Machine-learning estimates, not calculations

surrogate HSE06 run on c-BAs, Cd on the B sublattice in the first coordination shell of an extra H atom between lattice sites finished: charge-conserving binding energy for Cd_B(-1) + H_i(-1) → Cd_B–H_i(-2) = -0.35 eV
ML-HSE06 run on zinc-blende GaSb, first-neighbour pair formed by C substituting for Ga and a single Sb vacancy finished: neutral complex dissociation energy = 1.32 eV
ML-estimated HSE06 run on fluorite CaF2, Se on F's site next to interstitial Be (remark: shallow levels aren't counted) finished: energy of the +5/+4 transition above the valence band top = 1.08 eV
surrogate HSE06 run on tetragonal SrTiO3, B at a Sr site paired with Ca replacing a Ti atom (remark: shallow levels aren't counted) finished: +1/-1 thermodynamic level (from VBM) = 0.94 eV
estimated HSE06 run on beta-Ga2O3 [C2/m], first-neighbour pair formed by Mo on the Ga sublattice and the O interstitial finished: binding energy (positive if they attract) (Mo_Ga(+1) + O_i(-2) → Mo_Ga–O_i(-1)) = 1.85 eV
estimated r2SCAN run on LiTaO3, interstitial Ru [+2], rhombohedral finished: migration enthalpy = 2.36 eV
ML-r2SCAN run on ZnTe, P atom at an interstitial site, q = -1, zinc-blende finished: energy barrier for diffusion (excluding formation) = 0.7 eV
estimated HSE06 run on hexagonal GaN, complex formed by Zn replacing Ga and a vanadium interstitial finished: binding energy (positive if they attract) (Zn_Ga(-1) + vanadium_i(+3) → Zn_Ga–vanadium_i(+2)) = 2.1 eV
surrogate HSE06 run on 4H-SiC, Al substituting for Si adjacent to the Al_Si substitutional defect finished: charge-conserving binding energy for Al_Si(0) + Al_Si(0) → Al_Si–Al_Si(0) = 0.23 eV
ML-predicted r2SCAN run on Nb [Im-3m], Nb-site Ga with an adjacent Nb vacancy, bcc finished: activation energy for migration = 0.98 eV
estimated HSE06 run on monoclinic ZrO2, Al occupying one Zr site next to the O_i defect finished: stabilization energy of the pair in Al_Zr(-1) + O_i(+1) → Al_Zr–O_i(0) = 1.13 eV
ML-predicted HSE06 run on zinc-blende InP, complex of an As atom occupying an In site and Sn replacing an In atom finished: binding energy evaluated at the conduction band's bottom = 0.14 eV
estimated HSE06 run on zinc-blende BN, substitutional Zn on the B sublattice beside Fe at a B site finished: defect-pair binding energy for Fe_B(+2) + Zn_B(0) → Fe_B–Zn_B(+2) = 1.02 eV
ML-predicted HSE06 run on Si-I, Na on the Si site beside substitutional As on the Si sublattice finished: binding energy (positive if they attract) (As_Si(+1) + Na_Si(0) → As_Si–Na_Si(+1)) = 0.83 eV
ML-predicted HSE06 run on alpha-Al2O3 [R-3c], Fe substituting for Al directly beside the Zn-on-Al substitution finished: fixed-charge binding energy for Fe_Al(0) + Zn_Al(-1) → Fe_Al–Zn_Al(-1) = 0.13 eV
surrogate HSE06 run on 2H-AlN, As on N's site next to La on Al's site (remark: shallow levels aren't counted) finished: ε(+1/0) − E_V = 1.68 eV
ML-estimated HSE06 run on diamond, interstitial Na next to interstitial O (remark: shallow levels aren't counted) finished: E_C − ε(+1/-1) = 2.36 eV
estimated HSE06 run on rock-salt MgO, substitutional P on the O sublattice next to a C_i interstitial finished: association energy for P_O(-1) + C_i(+1) → P_O–C_i(0) = 2.13 eV
estimated r2SCAN run on garnet Y3Al5O12, Ru atom at an interstitial site with charge +2 finished: kinetic barrier to long-range diffusion = 1.3 eV
ML-estimated HSE06 run on CuAu-I ordered InGaAs2 [P-4m2], complex of a Ta_In substitution and substitutional yttrium on the indium sublattice, an ordered alloy finished: binding energy (Fermi level at the valence band's top) = 0 eV
estimated r2SCAN run on W [Im-3m], S substituting W and migrating via a W vacancy, bcc finished: kinetic barrier to long-range diffusion = 1.93 eV
surrogate HSE06 run on 2H-MoS2, As substituting for S paired with an interstitial Ni atom at nearest-neighbour distance finished: binding energy (attraction positive) for As_S(0) + Ni_i(+1) → As_S–Ni_i(+1) = 0.48 eV
ML-r2SCAN run on AlAs [F-43m], interstitial P diffusion, zinc-blende, charge 0 finished: migration barrier = 0.79 eV
ML-HSE06 run on bixbyite In2O3 [Ia-3], complex of substitutional calcium on the indium sublattice and substitutional germanium on the indium sublattice finished: binding energy at E_F = mid-gap = 0.55 eV
ML-predicted HSE06 run on zincite (ZnO), complex of F at an interstitial site and Sr substituting for Zn at nearest-neighbour separation finished: binding energy (positive if they attract) (Sr_Zn(0) + F_i(-1) → Sr_Zn–F_i(-1)) = 0.6 eV
ML-HSE06 run on zinc-blende ZnS, Ge_Zn-V_Zn complex (remark: shallow levels aren't counted) finished: 0/-2 thermodynamic level (from VBM) = 2.59 eV
ML-predicted HSE06 run on germanium, nearest-neighbour configuration of P substituting for Ge and the N-on-Ge substitution finished: binding energy for all-neutral constituents = 1.47 eV
ML-estimated HSE06 run on CdTe [F-43m], Br hopping via vacancies, zinc-blende, on Te's site, paired with a vacancy of Te, charge -1 finished: migration barrier = 1.81 eV
ML-estimated HSE06 run on zinc-blende GaP, Se substituting for P as a nearest neighbour of one Mn atom in an interstitial position finished: stabilization energy of the pair in Se_P(+1) + Mn_i(-1) → Se_P–Mn_i(0) = 0.54 eV
estimated HSE06 run on rutile GeO2, nearest-neighbor pair of a titanium atom occupying a germanium site and a Sb_Ge substitution finished: binding energy of the pair in charge state +1 = 0.05 eV
ML-predicted r2SCAN run on BeO [P63mc], interstitial Sb atom in the +1 charge state, wurtzite finished: migration enthalpy = 1.44 eV
estimated HSE06 run on orthorhombic Si2N2O, extra Li atom between lattice sites as a nearest neighbour of the Cl_N substitutional defect finished: association energy for Cl_N(-2) + Li_i(-1) → Cl_N–Li_i(-3) = -0.24 eV